Estimates, from a fitted model

Each compound, then its ML-estimated a-axis length [nm]
Mg0.99Mn0.01O (space group Fm-3m) | 0.4434
RbCa2Ni2F9 (space group R-3m) | 0.5446
Al0.64In0.117Sn0.013B0.23N (space group P63mc) | 0.4360
Sr2CuIO2 (space group R-3m) | 0.4185
Be4Al (space group P4/nmm) | 0.3340
Pr0.9Nd0.1Bi (space group Fm-3m) | 0.727
ScSi6Co6 (space group P6/mmm) | 0.5406
Ca2GeSb2 (space group P-3m1) | 0.833
Gd2Re3In5 (space group P4/mnc) | 0.815
Co2Fe0.6Cr0.4Si (space group Fm-3m) | 0.5713
FeAg2SnSe4 (space group I-42m) | 0.5842
NdNiPO (space group P4/nmm) | 0.3973
CuMn2CoTe4 (space group F-43m) | 0.648
SnC2 (space group Pa-3) | 0.4851
SrSi2Rh2 (space group I4/mmm) | 0.4111
Er4DyCd (space group F-43m) | 0.815
Nb2.3Al1.7 (space group Pm-3n) | 0.680
WTl2Cl6 (space group Fm-3m) | 0.955
SmMgPO (space group P4/nmm) | 0.4010
YbB4Ga3O12 (space group R32) | 0.857
Nb2GaN (space group P63/mmc) | 0.3040
Ba0.5Rb0.5Fe2As2 (space group I4/mmm) | 0.3909
Ag2SrO2 (space group P4_32_12) | 0.6187
Co0.01Ni0.99Sb0.94As0.06Se (space group P2_13) | 0.642
LiAl2Rh3O8 (space group F-43m) | 0.786
HfAlAu2 (space group Fm-3m) | 0.669
Rb3HoV2S8 (space group P-3m1) | 0.741
LaWPO (space group P4/nmm) | 0.4030
Fe5B2.79P0.21 (space group I4/mcm) | 0.5945
CsRu2As2 (space group I4/mmm) | 0.4157
Ca0.97Er0.03Cl2.1 (space group Fm-3m) | 0.806
Ca3Mg2Ga2P4 (space group P-3m1) | 0.4504